Formula; Symmetry; Case; Theory; Migration barrier [eV]
NdYO₃; Pnma, orthorhombic; Nd vacancy migration, ion charge: 3, path: the easiest; ML-r²SCAN on a learned potential's paths; 3.15
Mn₂OF₃; Cmcm, orthorhombic; Fᵢ diffusion, ion charge: 1, path: the easiest; ML-HSE06 on a learned potential's paths; 0.23
YHoB₄Rh₄C₂; I4/mmm, tetragonal; Hoᵢ diffusion, path: the easiest; ML-r²SCAN on a learned potential's paths; 1.63
AgSbSe; Pmn2₁, orthorhombic; Se vacancy migration, path: the easiest; ML-r²SCAN on a learned potential's paths; 0.72